Estimates, from a fitted model

Columns: ML-estimated energy gap [electron volts]; ML-estimated high-frequency relative permittivity; ML-estimated rigidity [gigapascals]; ML-estimated ΔH_f [eV per atom]; ML-estimated characteristic Debye temperature [K]
K0.25Hf1.86Cu0.75S4, 1.30 7.4 31.0 -1.56 256
Pb0.73Sn0.27S, 0.84 16.3 25.4 -0.50 201
NdInS2O, 2.25 6.4 35.8 -2.03 278
In(GaS2)2, 2.78 5.5 19.5 -0.87 254
tetragonal BaNd2MnS4.8Pt0.2 (I4/mcm), 1.73 6.8 33.3 -2.05 258
ZnCu2Ge0.1Si0.9S4, 2.87 6.1 35.2 -0.70 359
HfTeO, 1.23 8.0 33.4 -2.34 225
AlCoO3, 2.43 4.88 140 -2.36 740